Surrogate-model predictions

m-hafnium dioxide, Na–N defect pair (Na(Hf)–N(O)) by ML-estimated hybrid DFT (HSE06) → pairing energy for N(O)^{4+} + Na(Hf)^{0} ⇌ (N(O)-Na(Hf))^{4+} (energy released on pairing) 3.35 eV